Estimates for ideal, clean interfaces

Q: What does surrogate r2SCAN+rVV10 give for the Ag2O (110) [Pn-3m]/CdS (110) [F-43m] interface?
A: The ideal work of separation is 1.09 J m⁻².